Estimates, from a fitted model

Columns: ML-estimated room-temperature resistivity [μΩ·cm]; ML-estimated thermal conductivity [W/m·K]; ML-estimated Debye temperature [K]; ML-estimated formation enthalpy [eV/atom]
GaPdYb, 34 23 207 -0.83
AuCoAl6 (Im-3, No. 204), 35 24 395 -0.37
La0.88Mo0.12, 140 4.5 142 -0.03
In4NiYGe2, 40 20 241 -0.39
YGa3Ir (Pm-3m), 73 12 277 -0.71
CeAuIn3, 37 22 192 -0.56
NdSi0.08B1.92Rh3, 47 21 480 -0.70
Hf2CrP4, 190 4.7 398 -0.98
NbPtGe0.9Ga0.1, 220 4.1 275 -0.57
LiCdCo2, 30 28 299 0.03
Dy3Rh4Sn13, 77 11 247 -0.60
Ru3As, 120 9 326 -0.10
FeIr6Ge3, 240 4.4 249 -0.21
Fe2Ge, 130 9 362 -0.08
Co3CaB2, 29 16 595 -0.33
TiNb2Mo0.8Cu0.2, 31 28 314 -0.08
AsNbNi, 220 5.0 366 -0.59
GaPdRuTi, 68 15 357 -0.69
Bi2RuHf6, 110 9 223 -0.45
NdScP2, 65 7.0 408 -1.69
GePd5Bi, 41 19 250 -0.39
PrB5.82Ir0.18, 22 49 671 -0.50
Ge2Co, 24 33 397 -0.14
Re0.72Mo0.28, 45 21 357 0.03